Estimates, from a fitted model

Each compound, then its ML-estimated heat of formation [eV/atom]
Ta0.92As0.95P0.05 = -0.62
Ti2Y = -0.03
Al0.7Zn0.3 = -0.04
Eu2ClF4 = -3.87
C2/m Ba2CrO5 = -2.67
CFN = -0.33
Fe1.3Cr0.7O3 = -1.96
PtMg = -0.80